Estimated by a model fitted to DFT

formula & functional & remark & interfacial work of separation [J/m^2] \\
\hline
Imm2 Cu2GeTe3(010) on Fm-3m Rb2PtCl6(100) & estimated r2SCAN+rVV10 & this method failed a lab check: work of separation & 0.17 \\
α-W(100)/rhombohedral RbIO3(11-20) interface & estimated r2SCAN+rVV10 & this method failed a lab check: work of separation & 4.16 \\